The numbers that follow are not calculations or measurements: all are machine-learned estimates of what the specified method would give. Some random noise has been added.

According to surrogate HSE06, the defect binding energy (pair and separate parts all uncharged, positive means bound) for an empty Ge lattice site with the Au_Ge substitutional defect as its nearest neighbour in quartz-type GeO2 equals about 3.4 eV.
Surrogate HSE06 | a defect pair in monolayer WS2 with one P atom in place of a host S atom next to Sr at a site normally held by W | binding energy (drop in energy from two distant neutral defects to one neutral pair) | about 0.55 eV
The surrogate HSE06 value of the binding energy (separated minus paired, all defects neutral) for WSe2 (P63/mmc) containing Ba substituting for W and Ge at a site normally held by W as nearest neighbours is 1.0 eV.
Estimated binding energy (separated minus paired, all defects neutral) for a pair of adjacent defects in monolayer WSe2 comprising one Mo atom adsorbed on the sheet and the Sb-on-Se substitution (surrogate HSE06): 2.1 eV.
The surrogate HSE06 functional places the defect-pair binding energy for Bi at a site normally held by Mo directly beside the Ga_Mo substitutional defect in bulk 2H-MoS2 (remark: all defects neutral) at 0.5 eV.
In the surrogate HSE06 description of Y substituting for Ga paired with the Li interstitial at nearest-neighbour distance in crystalline InGaZnO4, with Ga and Zn ordered in rows (remark: all defects neutral), the defect-defect binding energy is 1.06 eV.
Next is a single Cu atom replacing Sc immediately neighbouring Cr at a site normally held by Sc in bixbyite Sc2O3, where surrogate HSE06 puts the pair stabilization energy (energy saved by combining two neutral defects into a neutral complex) at 1.29 eV.
With the surrogate HSE06 functional, the pair binding energy for one Re atom in place of a host Cd atom paired with a single Cu interstitial at nearest-neighbour distance in zinc-blende CdTe (remark: all defects neutral) works out to 0.87 eV.
The surrogate HSE06 result for the neutral binding energy (referenced to the two isolated neutral defects, positive if pairing is favoured) of vanadium at a site normally held by B paired with an extra Ta atom between lattice sites at nearest-neighbour distance in BN (P63/mmc) is 2.2 eV.
For the B-on-Mo substitution adjacent to an added Li atom on top of the layer in monolayer MoS2 (remark: all defects neutral), the surrogate HSE06 pairwise binding energy is about 2.05 eV.
Within surrogate HSE06, the pair binding energy (energy of the isolated neutral defects minus that of the neutral pair) for the 1NN complex of the Nb adatom with Si at a site normally held by S in monolayer MoS2 comes to about 1.33 eV.
System: a single N adatom paired with the As_Se substitutional defect at nearest-neighbour distance in monolayer MoSe2 (remark: all defects neutral); functional: surrogate HSE06; defect-defect binding energy: 1.8 eV.
Within surrogate HSE06, the binding energy (separated minus paired, all defects neutral) for Zr at an interstitial site and Mo on the Sc sublattice on neighbouring sites in bixbyite Sc2O3 comes to 3.5 eV.
